Estimates, from a fitted model

For each compound: ML-estimated fundamental gap [eV]; ML-estimated Young's modulus [gigapascals]
Zn$_{0.89}$Ga$_{0.11}$P$_{0.15}$S$_{0.85}$ is 2.72, 91
Ag$_2$RbTeS$_6$ is 2.05, 28.8
CaCeGaS$_{11}$Sr$_7$ is 2.75, 75
Eu0.9Ba0.1Ga2Te4 is 1.20, 38.1
I-4 In0.23Ga1.77HgSe4 is 1.88, 53
Ba2Al2O5 is 5.45, 120
SrMgSn$_{0.4}$Si$_{0.6}$Se$_4$ is 2.43, 47.6
Zn$_{0.23}$Cd$_{0.77}$S (zinc cadmium sulfide) is 2.62, 55
I-42d Cu0.2911Tl0.0059Ag0.736In1.011Te1.956 is 0.93, 42.1
RhCoCr$_2$TiO$_8$ is 1.41, 188
K$_3$PRh$_2$Se$_{11}$ is 1.42, 27.9
Sr$_3$PN is 1.31, 95
Tl4Ge5P8S24 is 2.44, 29.1
BiCoO$_{2.25}$S$_{0.75}$ is 1.29, 84
Sc$_{0.3}$Mg$_{1.7}$SbN$_3$ is 2.78, 167
MnSiC2 is 1.27, 240